Output of a DFT surrogate for possibly hypothetical materials (not calculations):

ML-r2SCAN with HSE06's shift gives amorphous aluminum zirconium oxynitride (Zr/(Al+Zr) = 0.17, N/(N+O) = 0.22) (remark: a learned potential made the glass; this method failed a lab check) a predicted Tauc gap of 4.35 eV.
ML-r2SCAN with HSE06's shift gives amorphous S₀.₄₃Ge₀.₃₆Ag₀.₂₁ (remark: a learned potential made the glass; this method failed a lab check) a predicted Tauc gap of 0.87 eV.
ML-r2SCAN with HSE06's shift gives amorphous Ti81Zr19 oxide (remark: a learned potential made the glass; this method failed a lab check) a predicted Tauc gap of 4.06 eV.
ML-r2SCAN with HSE06's shift gives amorphous silicon boron oxynitride (B/(Si+B) = 0.05, N/(N+O) = 0.34) (remark: a learned potential made the glass; this method failed a lab check) a predicted Tauc gap of 5.37 eV.
ML-r2SCAN with HSE06's shift gives amorphous Si₀.₅₇Na₀.₂₂W₀.₁₇B₀.₀₄O₁.₈₂ (remark: a learned potential made the glass; this method failed a lab check) a predicted Tauc gap of 4.72 eV.
ML-r2SCAN with HSE06's shift predicts that amorphous Ta₀.₆₈Hf₀.₁₉Ti₀.₁₃O₂.₃₄ (remark: a learned potential made the glass; this method failed a lab check) has a predicted Tauc gap of 4.50 eV.
ML-r2SCAN with HSE06's shift predicts that amorphous La₀.₇₅Ta₀.₁₆Zr₀.₀₉O₁.₇ (remark: a learned potential made the glass; this method failed a lab check) has a predicted Tauc gap of 5.05 eV.
ML-r2SCAN with HSE06's shift gives amorphous zirconium aluminum oxynitride (Al/(Zr+Al) = 0.18, N/(N+O) = 0.44) (remark: a learned potential made the glass; this method failed a lab check) a predicted Tauc gap of 3.20 eV.
ML-r2SCAN with HSE06's shift gives amorphous As32Bi41Se27 (remark: a learned potential made the glass; this method failed a lab check) a predicted Tauc gap of 0.80 eV.
ML-r2SCAN with HSE06's shift gives amorphous Mo51Lu31Al18 oxide (remark: a learned potential made the glass; this method failed a lab check) a predicted Tauc gap of 4.14 eV.
ML-r2SCAN with HSE06's shift gives amorphous Zr₀.₅Hf₀.₃₅Y₀.₁₅O₁.₉₃ (remark: a learned potential made the glass; this method failed a lab check) a predicted Tauc gap of 5.21 eV.
ML-r2SCAN with HSE06's shift predicts that amorphous Hf₀.₄₅Ta₀.₃₈Te₀.₁₇O₂.₁₉ (remark: a learned potential made the glass; this method failed a lab check) has a predicted Tauc gap of 4.45 eV.
ML-r2SCAN with HSE06's shift gives amorphous Te₀.₆₆Sb₀.₁₆Se₀.₁₁Ge₀.₀₇ (remark: a learned potential made the glass; this method failed a lab check) a predicted Tauc gap of 0.60 eV.
ML-r2SCAN with HSE06's shift gives amorphous silicon yttrium oxynitride (Y/(Si+Y) = 0.26, N/(N+O) = 0.49) (remark: a learned potential made the glass; this method failed a lab check) a predicted Tauc gap of 4.67 eV.
ML-r2SCAN with HSE06's shift predicts that amorphous Si₀.₅₂Ca₀.₁₇B₀.₁₆Zn₀.₁₅O₁.₆ (remark: a learned potential made the glass; this method failed a lab check) has a predicted Tauc gap of 5.61 eV.
ML-r2SCAN with HSE06's shift predicts that amorphous Ta₀.₉₂La₀.₀₈O₂.₄₂ (remark: a learned potential made the glass; this method failed a lab check) has a predicted Tauc gap of 4.69 eV.